Task: estimate the ML-r2SCAN result for monoclinic Gd2TiO5 [P2_1/c].
Answer: distance to the next valence band of its spin 0.004 eV

Task: estimate the ML-r2SCAN result for cubic NiPuO3 [Pm-3m].
Answer: distance to the next valence band of its spin 0.021 eV

Task: estimate the ML-r2SCAN result for orthorhombic K4Li2Fe2SnS8 [Pca2_1].
Answer: distance to the next valence band of its spin 0.000 eV

Task: estimate the ML-r2SCAN+rVV10 result for monoclinic Sn6H7ClCoN2O3 [P2_1/c].
Answer: distance to the next valence band of its spin 0.013 eV

Task: estimate the ML-r2SCAN+U result for BaCuCr2O8 [C2/m].
Answer: distance to the next valence band of its spin 0.585 eV

Q: What does ML-r2SCAN give for rhombohedral Cd2ZnPuO6 [R3]?
A: The distance to the next valence band of its spin is 0.599 eV.

Q: What does ML-r2SCAN+U give for ScH2V3O10 [P21/c]?
A: The distance to the next valence band of its spin is 0.002 eV.

Task: estimate the ML-r2SCAN+U result for triclinic LiIn2NiO6 [P1].
Answer: distance to the next valence band of its spin 0.244 eV

Q: What does ML-r2SCAN+rVV10 give for CuYIn2S6 [P21/c]?
A: The distance to the next valence band of its spin is 0.004 eV.

Q: What does ML-r2SCAN+U give for Mg2CoSiO5 [C2/m]?
A: The distance to the next valence band of its spin is 0.019 eV.

Q: What does ML-r2SCAN+rVV10 give for monoclinic silver chromium thiophosphate [P2/c]?
A: The distance to the next valence band of its spin is 0.010 eV.

Task: estimate the ML-r2SCAN+U result for monoclinic K2NpV2CdO9 [P2_1].
Answer: distance to the next valence band of its spin 0.004 eV

Q: What does ML-r2SCAN+U give for triclinic Sr3Ba5Mn5Ti3O24 [P1]?
A: The distance to the next valence band of its spin is 0.014 eV.

Q: What does ML-r2SCAN give for NaGd(CO3)2 [P-1]?
A: The distance to the next valence band of its spin is 0.095 eV.

Task: estimate the ML-r2SCAN+U result for tetragonal Cu3Ga2VO6 [I4/mmm].
Answer: distance to the next valence band of its spin 0.002 eV

Task: estimate the ML-r2SCAN+U result for orthorhombic ScRuSe3 [Pnma].
Answer: distance to the next valence band of its spin 0.009 eV

Q: What does ML-r2SCAN+rVV10 give for orthorhombic KSiUS3 [Cmcm]?
A: The distance to the next valence band of its spin is 0.007 eV.

Q: What does ML-r2SCAN+rVV10 give for rhombohedral UI2F [R3m]?
A: The distance to the next valence band of its spin is 0.008 eV.

Q: What does ML-r2SCAN+rVV10 give for monoclinic copper chromium selenophosphate [P2_1/c]?
A: The distance to the next valence band of its spin is 0.007 eV.

Task: estimate the ML-r2SCAN+U result for Tl2NaMnF6 [C2/m].
Answer: distance to the next valence band of its spin 0.706 eV

Q: What does ML-r2SCAN+U give for Na2U3SnO12 [P-1]?
A: The distance to the next valence band of its spin is 0.110 eV.

Task: estimate the ML-r2SCAN+U result for rhombohedral Fe3TiSn2(AsO4)6 [R3].
Answer: distance to the next valence band of its spin 0.432 eV

Task: estimate the ML-r2SCAN+U result for triclinic Sr2Fe22O33 [P1].
Answer: distance to the next valence band of its spin 0.115 eV

Task: estimate the ML-r2SCAN+U+rVV10 result for tetragonal Cs2MnI2Cl4 [I4/mmm].
Answer: distance to the next valence band of its spin 0.007 eV